Formula & Theory & VBM of the film relative to the substrate [eV] \\
\hline
P-AuBr(001)/cubic germanium(110) heterostructure & ML-r²SCAN+rVV10 with HSE06 band edges & -1.3 \\